Values estimated by a neural network for possibly hypothetical materials

amorphous Co80Nb6Te7Zr7 | ML-r2SCAN (remark: a learned potential made the glass) | density 8.61 g/cm³
amorphous Zr50Hf50 oxynitride with 52% N | ML-r2SCAN+rVV10 (remark: a learned potential made the glass) | density 7.84 g/cm³
amorphous Sn19.9Si8.2In6.2O65.6 | ML-r2SCAN+rVV10 (remark: a learned potential made the glass) | density 5.61 g/cm³
amorphous Zr15.5Nb13.7Hf1.9O68.9 | ML-r2SCAN+rVV10 (remark: a learned potential made the glass) | density 5.29 g/cm³